According to ML-DFT-r2SCAN, Zr3Ni (P4/mmm, No. 123) has a longitudinal sound speed of 4.81 km/s.
According to ML-DFT-r2SCAN, ScPt5 (Cmmm, No. 65) has a longitudinal sound speed of 4.37 km/s.
According to ML-DFT-r2SCAN, La2Ta2TiCrS6 (P2_1/m, No. 11) has a longitudinal sound speed of 4.98 km/s.
At the ML-DFT-r2SCAN level, Y2CuGaGe2 (Pmm2, No. 25) shows a longitudinal sound speed of 5.28 km/s.
At the ML-DFT-r2SCAN level, MgMnCu3Rh (Pnma, No. 62) shows a longitudinal sound speed of 5.09 km/s.
According to ML-DFT-r2SCAN, ZnRe4B4 (I41/acd) has a longitudinal sound speed of 5.98 km/s.
At the ML-r2SCAN+U level, InMoO4 (P-3m1, No. 164) shows a longitudinal sound speed of 3.63 km/s.
At the ML-DFT-r2SCAN level, LaPdIn2Si2 (P-3m1, No. 164) shows a longitudinal sound speed of 4.39 km/s.
According to ML-r2SCAN+rVV10, GeTaS4 (R-3, No. 148) has a longitudinal sound speed of 3.56 km/s.
At the ML-r2SCAN+U level, AlV5O12 (C2, No. 5) shows a longitudinal sound speed of 6.61 km/s.
At the ML-r2SCAN+rVV10 level, Sr6Sc2Sn3Se12 (I222, No. 23) shows a longitudinal sound speed of 4.08 km/s.
At the ML-DFT-r2SCAN level, FeSi3As2 (Immm, No. 71) shows a longitudinal sound speed of 7.01 km/s.
According to ML-DFT-r2SCAN, Sr2TiS3Cl2 (Pnma, No. 62) has a longitudinal sound speed of 4.65 km/s.
At the ML-DFT-r2SCAN level, Ca5RhAu4 (P4/mmm, No. 123) shows a longitudinal sound speed of 3.38 km/s.
At the ML-r2SCAN+U level, ordered CoTe0.5S1.5 (P4_2nm, No. 102) shows a longitudinal sound speed of 4.76 km/s.
According to ML-r2SCAN+rVV10, CsSbS6 (P2_1/c, No. 14) has a longitudinal sound speed of 2.81 km/s.
At the ML-DFT-r2SCAN level, Lu7Pd2O2 (Imm2, No. 44) shows a longitudinal sound speed of 3.70 km/s.
At the ML-DFT-r2SCAN level, Ge5Au (Cmcm, No. 63) shows a longitudinal sound speed of 4.09 km/s.
At the ML-DFT-r2SCAN level, ZrAg4Sn6 (I-42m, No. 121) shows a longitudinal sound speed of 3.35 km/s.
According to ML-DFT-r2SCAN, RbCa2LaRh (P4/mmm, No. 123) has a longitudinal sound speed of 3.34 km/s.
At the ML-r2SCAN+rVV10 level, Sr2ZnAsP (Cmc21) shows a longitudinal sound speed of 4.42 km/s.
According to ML-DFT-r2SCAN, Sc4LaIr (F-43m, No. 216) has a longitudinal sound speed of 4.08 km/s.
At the ML-DFT-r2SCAN level, NaRhGa (P4/nmm, No. 129) shows a longitudinal sound speed of 3.75 km/s.
According to ML-r2SCAN+U, MnTiS4 (P2/c, No. 13) has a longitudinal sound speed of 4.79 km/s.